Estimates for ideal, clean interfaces

We ran ML-estimated r2SCAN+rVV10 on Nb4O5(100) [P42/nmc] on top of FeNi3(100) [Pm-3m] and found that its work per unit area to separate the interface into two free surfaces is 3.74 J/m².
When Co(100) [Fm-3m] on top of Sb2Te2Se(0001) [R-3m] is calculated with ML-estimated r2SCAN+rVV10 (remark: this method failed a lab check: work of separation), the work per unit area to separate the interface into two free surfaces is 1.84 J/m².
We ran ML-estimated r2SCAN+rVV10 on Ba3SiO5(001) [I4/mcm] on top of Lu2Ti2O7(100) [Fd-3m] and found that its work per unit area to separate the interface into two free surfaces is 1.39 J/m².
When YPd3(100) [Pm-3m] on top of Li3TaO4(001) [C2/c] is calculated with ML-estimated r2SCAN+rVV10 (remark: this method failed a lab check: work of separation), the work per unit area to separate the interface into two free surfaces is 1.57 J/m².